Mn2GaFeAg2O8 (No. 13) was studied in ML-r2SCAN, where its electron effective mass m* equals 2.25 m₀.